| compound | space group | theory | result |
|---|---|---|---|
| triclinic Ba₂Sr₆La₂SiO₈F₁₀ | P1 | ML-r2SCAN | low-frequency dielectric constant 12.9 |
| hexagonal Sc₈FeGa₃(10-10) surface | P6₃mc | ML-r2SCAN | surface energy 1.41 J/m² |